Rough figures, taken from calculations and perturbed at random.

At the approximate r2SCAN+rVV10 with HSE06 band edges level, the valence offset (film less substrate) for monoclinic In2Ge2O7(111) deposited on rhombohedral CdCN2(11-20) is about -2.6 eV.
The predicted transition level above valence band (0/-2) for the La–Sc complex (LaZr–ScZr) in baddeleyite (ZrO2) (remark: the host may rearrange around La_Zr–Sc_Zr(0)), using approximate PBE0, is 1.9 eV.
In the approximate r2SCAN with hybrid band edges description of the a-Dy0.7Ta0.3O1.54N0.17–GaAs interface (remark: a learned potential made the glass; this method failed its lab check; 4f levels left out), the hole barrier is 2.99 eV.
We consider C on O's site next to Ti on In's site in bixbyite In2O3 (Ia-3), for which the approximate HSE06 metastable transition level below conduction band (+3/+2) is about 0.7 eV.
With exchange and correlation described by approximate HSE06, the metastable transition level below conduction band (+1/0) for Sn on In's site next to a vacancy of Ga in InGaZnO4 (P2/m, an ordered alloy) (remark: the host may rearrange around Sn_In–v_Ga(+1)) is 1.09 eV.
With exchange and correlation described by approximate r²SCAN, the energy relative to the main interface site (in place of Ga, in the second atomic layer of Al0.25Ga0.75N) for In in place of Al or Ga at the interface of Al0.25Ga0.75N on GaN(0001) (2.85×10¹⁴ per cm²) is 0.0 eV.
Approximate r²SCAN | a substitutional Sc impurity (Ga or In site) at the In0.25Ga0.75As/GaAs(001) interface (0.78×10¹⁴ cm⁻²) | segregation energy (from the interior of In0.25Ga0.75As) | 0.04 eV
